Properties predicted by machine learning for materials that may not exist (not first-principles results)

When Rb2ReCl4F2 in C2/m is calculated with ML-r2SCAN+rVV10, the average electron effective mass is 24.7 m₀.

When NaTi₂N₃ in P3̄m1 is calculated with ML-r2SCAN, without spin-orbit coupling, over all directions, the average electron effective mass is 0.93 m₀.

We ran ML-r2SCAN on HgBe₇Te₈ in P4̄2m and found that its average electron effective mass is 0.44 m₀.

When Sr3MgTiWO9 in P63mc is calculated with ML-r2SCAN, the average electron effective mass is 1.78 m₀.

When Cs₂BeGeTe₄ in Fddd is calculated with ML-r2SCAN+rVV10, the average electron effective mass is 0.73 m₀.

When Na2K2ZnAs2 in R-3m is calculated with ML-r2SCAN+rVV10, the average electron effective mass is 0.247 m₀.

When HgAlBr₄ in P1̄ is calculated with ML-r2SCAN+rVV10, the average electron effective mass is 1.23 m₀.

When Mg₂PtO₄ in C2/m is calculated with ML-r2SCAN+U, the average electron effective mass is 1.16 m₀.